These calculated values have been blurred a little, so none is exact

1. monoclinic HfO2 [P21/c], complex of F substituting for O and a Hf vacancy: approximate HSE06 (remark: the host may rearrange around F_O–v_Hf(0); the host may rearrange around v_Hf(-1)) binding energy of the 0 complex 0.91 eV